# Predictions of a model fitted to DFT for real and hypothetical materials (not first-principles results)

ML-r2SCAN+rVV10 with HSE06 band edges run on KBr(110) (rock salt type) covered by Cd(0001) finished: Schottky barrier to the conduction band = 2.27 eV
ML-r2SCAN run on PbPd2Sn2 in Pmmn, (100) surface finished: electron work function = 4.39 eV